A fitted model's guesses for materials that may not exist (not first-principles results).

ML-r²SCAN gives C16H12CoO6 in P-1 (at 300 K) a kL (no isotope scattering) of 2.19 W m⁻¹ K⁻¹. ML-r2SCAN+rVV10 predicts that HgCoCs2As2S6 in P1 has an electron effective mass of 8.4 m_0. ML-HSE06 gives LuTlO3 in P63cm a predicted electronic band gap of 2.01 eV. ML-r2SCAN+rVV10 gives GdH2Cl in R-3m an electron effective mass of 3.9 m_0.